compound  theory  remark  effective work function [eV]
largely disordered AgRe on amorphous Al2O3 with 2 O/nm² between them  ML-r2SCAN  a learned potential made the glass; this method failed a lab check  4.61
Zr₃W gate on HfO₂, with 4.5 interfacial O atoms per nm²  ML-r2SCAN  a learned potential made the glass; this method failed a lab check  3.56
crystalline Zn3Hf on amorphous HfSiO4 with 7 O/nm² between them  ML-r2SCAN  a learned potential made the glass; this method failed a lab check  4.36
RuY on amorphous Al2O3 with 7 O/nm² between them  ML-r2SCAN  a learned potential made the glass; this method failed a lab check  3.49
Pb₃Ru gate on HfO₂  ML-r2SCAN  a learned potential made the glass; this method failed a lab check  4.14
Ag3Y on amorphous HfO2  ML-r2SCAN  a learned potential made the glass; this method failed a lab check  3.48
crystalline Mo₃VN₄ gate on ZrO₂  ML-r2SCAN  a learned potential made the glass; this method failed a lab check  3.85
Ru₃Nb gate on HfO₂  ML-r2SCAN  a learned potential made the glass; this method failed a lab check  4.17
Rh₃Si gate on HfO₂, with 2 interfacial O atoms per nm²  ML-r2SCAN  a learned potential made the glass; this method failed a lab check  4.92
largely disordered Zn₃Ir gate on HfO₂  ML-r2SCAN  a learned potential made the glass; this method failed a lab check  4.00
Hf₃Mo gate on Al₂O₃  ML-r2SCAN  a learned potential made the glass; this method failed a lab check  3.65
crystalline Zr3PtC4 on amorphous Al2O3  ML-r2SCAN  a learned potential made the glass; this method failed a lab check  4.18
Os3Ti on amorphous ZrO2 with 2 O/nm² between them  ML-r2SCAN  a learned potential made the glass; this method failed a lab check  4.33
Pt₃Ca gate on HfO₂  ML-r2SCAN  a learned potential made the glass; this method failed a lab check  4.04
Ti₃Cd gate on HfO₂, with 7 interfacial O atoms per nm²  ML-r2SCAN  a learned potential made the glass; this method failed a lab check  3.63
largely disordered AuHf gate on HfO₂  ML-r2SCAN  a learned potential made the glass; this method failed a lab check  3.58
AlTl gate on ZrO₂  ML-r2SCAN  a learned potential made the glass; this method failed a lab check  3.65
HfPb gate on HfO₂  ML-r2SCAN  a learned potential made the glass; this method failed a lab check  3.62
crystalline MgN gate on Al₂O₃, with 4.5 interfacial O atoms per nm²  ML-r2SCAN  a learned potential made the glass; this method failed a lab check  4.14
V₃Tl gate on HfO₂  ML-r2SCAN  a learned potential made the glass; this method failed a lab check  3.87
crystalline V₃Mg gate on HfSiO₄, with 7 interfacial O atoms per nm²  ML-r2SCAN  a learned potential made the glass; this method failed a lab check  3.82
Sn3W on amorphous Al2O3  ML-r2SCAN  a learned potential made the glass; this method failed a lab check  4.34
Nb₃Os gate on SiO₂  ML-r2SCAN  a learned potential made the glass; this method failed a lab check  3.93
Cr₃Zn gate on Al₂O₃  ML-r2SCAN  a learned potential made the glass; this method failed a lab check  4.00
Nb₃Mg gate on SiO₂  ML-r2SCAN  a learned potential made the glass; this method failed a lab check  3.41
Ca3Mn on amorphous HfSiO4 with 2 O/nm² between them  ML-r2SCAN  a learned potential made the glass; this method failed a lab check  3.71
Nb₃Al gate on ZrO₂  ML-r2SCAN  a learned potential made the glass; this method failed a lab check  3.88
crystalline Hf₃AlC₄ gate on HfO₂, with 4.5 interfacial O atoms per nm²  ML-r2SCAN  a learned potential made the glass; this method failed a lab check  3.55
YPb gate on Al₂O₃  ML-r2SCAN  a learned potential made the glass; this method failed a lab check  3.45
Tc3Mn on amorphous Al2O3  ML-r2SCAN  a learned potential made the glass; this method failed a lab check  4.18
crystalline IrZrC₂ gate on Al₂O₃, with 4.5 interfacial O atoms per nm²  ML-r2SCAN  a learned potential made the glass; this method failed a lab check  4.14
crystalline Pb₃Al gate on HfO₂, with 2 interfacial O atoms per nm²  ML-r2SCAN  a learned potential made the glass; this method failed a lab check  4.17